Rb₄AuY [C2/m, #12]; ML-r2SCAN; ħω_p 2.13 eV
Hf₅MnCuPd₂Ru₄ [P4/mmm, #123]; ML-r2SCAN; ħω_p 3.52 eV
TaNbMo₂C₂N₂ [Pmm2, #25]; ML-r2SCAN; plasma energy ħω_p (r2SCAN) 2.10 eV
Sr₁₂Ga₃NiPt₂Rh₆ [R3m, #160]; ML-r2SCAN+rVV10; ħω_p 2.05 eV
Zn6Fe5RuW4 [P4/mmm]; ML-r2SCAN; ħω_p 2.80 eV
Y3Ni2Au [Cmmm]; ML-r2SCAN; ħω_p 5.44 eV
Hf₂PdCu₃ [P4mm, #99]; ML-r2SCAN; ħω_p 3.45 eV
BiNi₄O₁₀ [R3̄m, #166]; ML-r2SCAN+U; ħω_p 1.36 eV
CuTaVS₄ [Imma, #74]; ML-r2SCAN; ħω_p 1.66 eV
Ti₂NbC₂ [R3̄m, #166]; ML-r2SCAN; ħω_p 3.66 eV
LaCu₉Ni₂ [R3̄m, #166]; ML-r2SCAN; ħω_p 3.58 eV
Er₃SiSe₂ [Immm, #71]; ML-r2SCAN; ħω_p 4.19 eV
TiCoPdGa [F4̄3m, #216]; ML-r2SCAN; ħω_p 2.70 eV
RhAu₈Al₆ [R3̄, #148]; ML-r2SCAN; ħω_p 4.95 eV
In5BiSe [P-3m1]; ML-r2SCAN+rVV10; ħω_p 5.11 eV
ScHfIr2 [I4/mmm]; ML-r2SCAN; ħω_p 5.55 eV
BaPuCuSe₄ [P2₁/m, #11]; ML-r2SCAN; ħω_p 2.32 eV
Nb₆Mo₃Ru [P2₁/m, #11]; ML-r2SCAN; ħω_p 5.25 eV
YGa [Cmcm]; ML-r2SCAN; ħω_p 3.21 eV
Cd₄Ga₂Ag₁₅ [I4/mmm, #139]; ML-r2SCAN; ħω_p 7.12 eV
Ru₂Co₂Ni₂InSn [P4̄m2, #115]; ML-r2SCAN; ħω_p 4.02 eV
Hf₃Ti₃Al₂N₉ [R3m, #160]; ML-r2SCAN; ħω_p 3.21 eV
Au5In4Al [P1]; ML-r2SCAN; ħω_p 5.88 eV
Fe4Rh8GaIr3 [R-3m]; ML-r2SCAN; ħω_p 3.48 eV